Surrogate-model predictions

Compound, Theory, Remark, Result
Pt3Sn(111) in contact with fluorite-type ThO2(111), estimated r²SCAN+rVV10, this method failed a lab check: a work of adhesion's change between two substrates, interfacial cleavage energy 1.02 J/m2
cubic ScPd3(100) covered by hexagonal Be(0001), estimated r²SCAN+rVV10, -, work of separation (WoS) 3.89 J/m2
tetragonal TiAl(101) covered by cubic Fe3O4(111), estimated r²SCAN+rVV10, -, work of separation (WoS) 3.09 J/m2
Im-3m Mo(110) on I4/mmm Pa(110), estimated r²SCAN+rVV10, -, work of separation (WoS) 4.24 J/m2
palmierite-type Ba3P2O8(0001) covered by α-B6O(0001), estimated r²SCAN+rVV10, -, work of separation (WoS) 0.46 J/m2
cubic FeSi(100) covered by cubic RbF(100), estimated r²SCAN+rVV10, -, work of separation (WoS) 0.47 J/m2
Im-3m Na(110) on Pnma GdAlO3(100), estimated r²SCAN+rVV10, this method failed a lab check: work of separation, work of separation (WoS) 0.53 J/m2
hexagonal Ti(10-11) covered by hexagonal Be(10-11), estimated r²SCAN+rVV10, -, work of separation (WoS) 3.96 J/m2